Surrogate-model predictions

Compound; Method; Remark; Work of separation per unit area [J m⁻²]
Mo2GaC(0001) [P6_3/mmc] on Zn2SnO4(101) [Imma] [spinel (111)]; ML-r²SCAN+rVV10; this method failed a lab check: work of separation; 2.86
P-3m1 Ag2F(10-10) on P-421c Pd4S(110); ML-r²SCAN+rVV10; -; 2.01
SrPd2(110) [Fd-3m] on ScGe(010) [Cmcm]; ML-r²SCAN+rVV10; -; 2.48
V3B2(110) [P4/mbm] on HfRu(111) [Pm-3m]; ML-r²SCAN+rVV10; -; 4.84
LaS(100) [Fm-3m] on MgO(100) [Fm-3m]; ML-r²SCAN+rVV10; this method failed a lab check: work of separation; 0.48
ScTaO4(110) [P2/c] on NdAlO3(10-14) [R-3c]; ML-r²SCAN+rVV10; -; 2.19
ThNi2(10-11) [P6/mmm] on ZrGe2(001) [Cmcm]; ML-r²SCAN+rVV10; -; 2.6
MoB2(10-14) [R-3m] on Os(0001) [P6_3/mmc]; ML-r²SCAN+rVV10; -; 4.37
V(100) [Im-3m] on BaMg2Sb2(0001) [P-3m1]; ML-r²SCAN+rVV10; this method failed a lab check: work of separation; 1.76
YCu5(10-10) [P6/mmm] on VB(010) [Cmcm]; ML-r²SCAN+rVV10; -; 3.8
TaB(010) [Cmcm] on LiPd(0001) [P-6m2]; ML-r²SCAN+rVV10; -; 4.34
NbBO4(100) [I4_1/amd] on K3Sb(10-10) [P6_3/mmc]; ML-r²SCAN+rVV10; -; 0.7